| formula | space group | case | functional | remark | E(0/-) - E_VBM [eV] |
|---|---|---|---|---|---|
| ordered W0.5Mo0.5Se2 | P-3m1 | Mo vacancy (V_{Mo}) | ML-HSE06 | further charges may be stable | 0.4 |